Machine-learning estimates, not calculations

Q: What does ML-hybrid DFT (HSE06) give for calcium substituting for gallium complexed with scandium substituting for gallium (Ca_Ga–Sc_Ga) in GaN?
A: The binding energy (positive if they attract) (Fermi level at the valence band's top) is 0.07 eV.

Task: estimate the surrogate DFT (r2SCAN) result for tungsten interstitial migration in polar orthorhombic HfO2 (space group Pca21) (q = 0).
Answer: migration barrier 2.36 eV

Task: estimate the ML-hybrid DFT (HSE06) result for W on In's site next to interstitial Cl in bixbyite In2O3 (space group Ia-3).
Answer: binding energy (positive if they attract) (W_In(+3) + Cl_i(+1) + 2 e⁻ → W_In–Cl_i(+2)) -0.29 eV

Q: What does ML-predicted hybrid DFT (HSE06) give for indium substituting for carbon complexed with lanthanum substituting for carbon (In_C–La_C) in 4H-SiC?
A: The binding energy (positive if they attract) (between neutral defects) is 1.46 eV.

Q: What does surrogate hybrid DFT (HSE06) give for sulfur substituting for oxygen complexed with silicon substituting for germanium (S_O–Si_Ge) in α-quartz GeO2 (space group P3121) (remark: shallow levels aren't counted)?
A: The transition level above valence band (+3/+2) is 0.1 eV.

Task: estimate the ML-hybrid DFT (HSE06) result for carbon substituting for tungsten complexed with fluorine substituting for sulfur (C_W–F_S) in tungstenite (WS2) (space group P63/mmc) (remark: shallow levels aren't counted).
Answer: transition level above valence band (0/-1) 0.52 eV

Q: What does surrogate hybrid DFT (HSE06) give for carbon substituting for nitrogen complexed with silicon substituting for nitrogen (C_N–Si_N) in AlN?
A: The binding energy (positive if they attract) (between neutral defects) is 2.13 eV.

Task: estimate the surrogate hybrid DFT (HSE06) result for boron substituting for silicon complexed with strontium substituting for hafnium (B_Si–Sr_Hf) in hafnon (HfSiO4) (remark: shallow levels aren't counted).
Answer: transition level above valence band (0/-1) 0.99 eV

Task: estimate the estimated hybrid DFT (HSE06) result for Si on La's site next to Sn on Al's site in rhombohedral LaAlO3 (space group R-3c) (remark: shallow levels aren't counted).
Answer: transition level above valence band (+2/0) 4.35 eV

Task: estimate the estimated hybrid DFT (HSE06) result for zinc substituting for silicon complexed with the fluorine interstitial (Zn_Si–F_i) in α-quartz SiO2 (space group P3221) (remark: shallow levels aren't counted).
Answer: transition level above valence band (0/-1) 1.38 eV

Task: estimate the surrogate hybrid DFT (HSE06) result for calcium substituting for zinc complexed with a zinc-site vacancy (Ca_Zn–V_Zn) in ZnO.
Answer: binding energy (positive if they attract) (Fermi level at mid-gap) 0.24 eV

Q: What does estimated hybrid DFT (HSE06) give for the cobalt interstitial complexed with the nitrogen interstitial (Co_i–N_i) in beta-Ga2O3 (space group C2/m)?
A: The binding energy (positive if they attract) (Co_i(+2) + N_i(+1) → Co_i–N_i(+3)) is -0.56 eV.